| compound | method | remark | ε_s |
|---|---|---|---|
| amorphous La56Co44 oxynitride with 12% N | ML-DFT-r2SCAN | a learned potential made the glass | 21.7 |
| amorphous Si36As33Se31 | ML-DFT-r2SCAN | a learned potential made the glass | 9.4 |
| melt-quenched amorphous Ba0.8Na0.2O0.9 | ML-DFT-r2SCAN | a learned potential made the glass | 17.2 |
| amorphous Sn93Si7 oxide | ML-DFT-r2SCAN | a learned potential made the glass | 14.1 |
| amorphous Si70B23Al7 oxide | ML-DFT-r2SCAN | a learned potential made the glass | 3.80 |
| melt-quenched amorphous SiBZrOxNy (Si:B:Zr = 70:19:11, O:N = 72:28) | ML-DFT-r2SCAN | a learned potential made the glass | 5.96 |
| melt-quenched amorphous Zn0.4Sn0.3Al0.2Hf0.1O1.5 | ML-DFT-r2SCAN | a learned potential made the glass | 13.8 |
| melt-quenched amorphous Na0.52Si0.48O1.22 | ML-DFT-r2SCAN | a learned potential made the glass | 6.06 |
| melt-quenched amorphous Zr0.28Sb0.07Te0.58Se0.07 | ML-DFT-r2SCAN | a learned potential made the glass | 24.1 |
| melt-quenched amorphous Ge0.18Te0.06S0.76 | ML-DFT-r2SCAN | a learned potential made the glass | 6.23 |
| melt-quenched amorphous Si0.53Ti0.47O2 | ML-DFT-r2SCAN | a learned potential made the glass | 8.8 |
| amorphous Sn55In18As18Al9 oxide | ML-DFT-r2SCAN | a learned potential made the glass | 13.5 |
| melt-quenched amorphous Y0.58W0.42O2.13 | ML-DFT-r2SCAN | a learned potential made the glass | 15.4 |
| melt-quenched amorphous H-N-B-C (23 at.% N, 17 at.% B and 10 at.% C, balance H, density 2.335 g/cm³) | ML-DFT-r2SCAN | a learned potential made the glass | 6.01 |
| melt-quenched amorphous Zr0.22C0.41O0.06H0.31 (density 2.338 g/cm³) | ML-DFT-r2SCAN | a learned potential made the glass | 15.5 |
| melt-quenched amorphous Sn0.57Zn0.29Si0.11Ga0.03O1.695 | ML-DFT-r2SCAN | a learned potential made the glass | 13.3 |
| amorphous Si56Al24Fe20 oxynitride with 33% N | ML-DFT-r2SCAN | a learned potential made the glass | 7.8 |
| melt-quenched amorphous P0.5Te0.34Se0.16 | ML-DFT-r2SCAN | a learned potential made the glass | 19.9 |
| melt-quenched amorphous HfZrSiYOxNy (Hf:Zr:Si:Y = 43:23:21:13, O:N = 31:69) | ML-DFT-r2SCAN | a learned potential made the glass | 22.5 |
| amorphous Zr59Ta24Co17 oxide | ML-DFT-r2SCAN | a learned potential made the glass | 21.4 |
| melt-quenched amorphous Ge0.07Si0.15Te0.21S0.57 | ML-DFT-r2SCAN | a learned potential made the glass | 8.5 |
| melt-quenched amorphous Al0.1Se0.44S0.46 | ML-DFT-r2SCAN | a learned potential made the glass | 6.97 |
| melt-quenched amorphous Nb0.4Si0.54H0.06 (density 2.071 g/cm³) | ML-DFT-r2SCAN | a learned potential made the glass | 17.2 |
| melt-quenched amorphous Zr0.75La0.14Nb0.11O1.985 | ML-DFT-r2SCAN | a learned potential made the glass | 24.3 |